According to ML-r2SCAN with HSE06's shift, amorphous Zr32Al31Ta24Pd13 oxide (remark: a learned potential made the glass; this method failed a lab check) has an estimated optical band gap E_g from the Tauc plot of 4.3 eV.
According to ML-r2SCAN, amorphous S83Zr9Ca8 oxynitride with 76% N (remark: a learned potential made the glass) has a dielectric constant κ (static) of 10.
According to ML-r2SCAN, Ti3CdFe4 (space group P3m1) has a rigidity modulus of 52 GPa.
According to ML-r2SCAN+rVV10 with HSE06 band edges, a KLaS2(0001) (R-3m)/Ag2ZnSiS4(010) (Pc) stack has a valence-band offset (film minus the substrate) of 2.6 eV.
At the ML-r2SCAN level, CuIr2Ga4 (space group R-3m) shows an E_form of -0.4 eV per atom.
According to ML-r2SCAN, a dilute Sr impurity in Nb (space group Im-3m) has an enthalpy of solution from the pure element of 3.4 eV.
At the ML-r2SCAN+rVV10 level, Fm-3m Cu(110) on Fm-3m Cu(111), fit 3 (remark: this method failed a lab check) shows an interfacial work of separation of 3.3 J m⁻².
At the ML-r2SCAN+U level, PuO6S (space group P2_1/c) shows a rigidity modulus of 18 GPa.
At the ML-r2SCAN+rVV10 level, CaLaAuO3 (space group Cmcm) shows a K_0 of 83 GPa.
At the ML-r2SCAN level, Ba2CuInS4 (space group Pna21) (remark: without LO-TO splitting) shows a highest optical phonon frequency at Γ of 339 cm⁻¹.
According to ML-r2SCAN+rVV10 on a learned potential's paths, migration of the Al vacancy in AlWP2S (space group P-3m1) (ion charge: 2, path: the easiest) has an E_m of 1.3 eV.
At the ML-r2SCAN level, cesium manganese tungsten nitride (Cs2MnWN4) (space group Cmc2_1) shows a static relative permittivity of 13.
At the ML-r2SCAN+rVV10 level, amorphous Si43C57 at 2.342 g/cm³ (remark: a learned potential made the glass) shows a modulus of elasticity in tension of 199 GPa.
According to ML-r2SCAN+rVV10, Nb2Cu3N3S (space group P6_3/mmc) has an E_form of -0.6 eV per atom.
According to ML-r2SCAN, quasi-harmonic to first order, Zr6FeGa2 (space group P-62m) has a mean linear thermal expansion coefficient at room temperature from r2SCAN of 9 ppm/K.
At the ML-r2SCAN level, Ti3SiC2 deposited on BAs(110) shows a specific interfacial energy of -0.6 J m⁻².